According to ML-r²SCAN, Sc₅AlFe₃Sb₄ (P6₃/mcm) has an absorptance averaged over the solar spectrum in the opaque limit of 51.0 %. At the ML-r²SCAN level, Ca₂Pt₄ZnIn₃ (P-4m2) shows an absorptance averaged over the solar spectrum in the opaque limit of 32.9 %. According to ML-r²SCAN, VPt₄As₂ (P4₂/mnm) has an absorptance averaged over the solar spectrum in the opaque limit of 42.8 %. According to ML-r²SCAN, CaLa₂As₃ (Immm) has an absorptance averaged over the solar spectrum in the opaque limit of 64.1 %. At the ML-r²SCAN level, Mn₆GaSi₂ (Immm) shows an absorptance averaged over the solar spectrum in the opaque limit of 45.6 %. According to ML-r²SCAN, ZrCuRh3Au2 (P4mm) has an absorptance averaged over the solar spectrum in the opaque limit of 37.9 %. According to ML-r²SCAN, MnCo₃Sn₄ (P4/mmm) has an absorptance averaged over the solar spectrum in the opaque limit of 46.9 %. According to ML-r²SCAN, Ba2PdGe2 (C2/m) has an absorptance averaged over the solar spectrum in the opaque limit of 55.0 %.